Machine-learning estimates, not calculations

With ML-estimated r2SCAN+rVV10, we obtain for F-43m ScNiBi(110) on Imma Zn2SnO4(010) [spinel (110)] a work of separation of 2.6 J/m^2.
Calculations on a tetragonal titanium trialuminide (112)/hexagonal tungsten disulfide (0001) stack with ML-estimated r2SCAN+rVV10 (remark: this method failed a lab check: work of separation) yield a work of separation of 0.6 J/m^2.
Calculations on a rhombohedral molybdenum disulfide (0001)/trigonal silicon nitride (10-10) stack with ML-estimated r2SCAN+rVV10 yield a work of separation of 0.7 J/m^2.
With ML-estimated r2SCAN+rVV10, we obtain for P63/mmc Co(10-10) on Pmmn TaNi3(100) a work of separation of 4.3 J/m^2.
With ML-estimated r2SCAN+rVV10, we obtain for an α-Pt2Si(101)/titanium dioxide (101) (P42/mnm) stack (remark: this method failed a lab check: work of separation) a work of separation of 0.8 J/m^2.
With ML-estimated r2SCAN+rVV10, we obtain for a cubic boron arsenide (111)B/tetragonal cadmium diarsenide (110) stack a work of separation of 0.8 J/m^2.
Calculations on a hexagonal pentatitanium trisilicide (10-10)/orthorhombic potassium trisulfide (010) stack with ML-estimated r2SCAN+rVV10 (remark: this method failed a lab check: work of separation) yield a work of separation of 3.5 J/m^2.
With ML-estimated r2SCAN+rVV10, we obtain for P63/mmc Hf(10-11) on C2/c SrGa4O7(110) (remark: this method failed a lab check: work of separation) a work of separation of 3 J/m^2.
Calculations on a hexagonal YCu5(10-10)/WC-type molybdenum phosphide (10-10) stack with ML-estimated r2SCAN+rVV10 yield a work of separation of 3.3 J/m^2.
Calculations on P-3m1 CaI2(0001) on F-43m InSb(111)B with ML-estimated r2SCAN+rVV10 yield a work of separation of 0.2 J/m^2.
With ML-estimated r2SCAN+rVV10, we obtain for C2/m BaBiO3(111) on F-43m InAs(110) a work of separation of 1.4 J/m^2.
Calculations on a cubic LaPb3(110)/trigonal zirconium ditelluride (0001) stack with ML-estimated r2SCAN+rVV10 yield a work of separation of 0.8 J/m^2.